At the ML-r²SCAN+rVV10 level, Br₆Rb₂Se in Fm3̄m (absolute temperature 300 K) shows a frequency below which heat is carried (50%) of 34.8 cm-1.